Ba₆LaMgBi₅(112̄2) surface (P6̄m2, no. 187) by ML-r2SCAN+rVV10 => work function Φ 2.86 eV
AgInS₂ (I4̄2d, no. 122), S-on-In antisite by ML-r2SCAN with HSE06 band edges (remark: further charges may be stable) => (0/-1) thermodynamic transition level above the valence band edge 0.91 eV
Pd(NO₃)₂ (P2₁/c, no. 14), Cl dopant on an O site by ML-DD-RSH-CAM (remark: further charges may be stable) => (+1/0) thermodynamic transition level above the valence band edge 1.96 eV
In0.125Ga0.875As0.125Sb0.875/Al0.5Ga0.5As0.25Sb0.75 on GaAs(001) by ML-HSE06 + spin-orbit coupling (remark: this method failed a lab check) => CBM of Al₀.₅Ga₀.₅As₀.₂₅Sb₀.₇₅ relative to In₀.₁₂₅Ga₀.₈₇₅As₀.₁₂₅Sb₀.₈₇₅ 0.06 eV
crystalline W3TaC4 on amorphous ZrO2 by ML-r2SCAN (remark: a learned potential made the glass) => unrelaxed W_sep 1.93 J/m2
Zr₅VIr₂ (P4̄m2, no. 115) by ML-r2SCAN => formation energy -0.54 eV atom⁻¹
alumotantite (AlTaO₄) by ML-r2SCAN, quasi-harmonic to first order => r²SCAN orientation-averaged coefficient of linear thermal expansion at 300 K 4.3 ppm/K
a-Zr₂₀.₆Ta₆.₆B₆O₆₆.₈ by ML-r2SCAN+rVV10 (remark: a learned potential made the glass) => E 116 GPa
AgCdInSe3 (Cm), interstitial H by ML-HSE06 (remark: further charges may be stable) => (+1/0) thermodynamic transition level above the valence band edge 0.74 eV
Lu₂Mo₂C₃ (C2/m, no. 12) by ML-r2SCAN => Drude plasma energy ħΩ_p 2.94 eV
amorphous Si71Ta18Al11 oxynitride with 34% N by an ML model of a learned potential => mass density (ρ) 3.71 g/cm3
a-Ta₂₅.₃₇Al₃.₂₄P₀.₈₈O₇₀.₅ by ML-r2SCAN+rVV10 (remark: a learned potential made the glass) => formation energy -3.02 eV atom⁻¹
La₂OS₂(100) surface (Cmc2₁, no. 36), from the bulk band edges by ML-HSE06 => ionization energy 5.38 eV
Tl₂ZnTe₂ (Ibam, no. 72) by ML-HSE06 => high-frequency relative permittivity 10.6
Y₂W₂O₇ (C2, no. 5) by ML-r2SCAN+U (remark: without LO-TO splitting) => highest phonon wavenumber at q = 0 (without LO–TO splitting) 767 1/cm
Tl₂Zr₃OF₁₂ (R3̄m, no. 166) by ML-r2SCAN (remark: without LO-TO splitting) => highest phonon wavenumber at q = 0 (without LO–TO splitting) 663 1/cm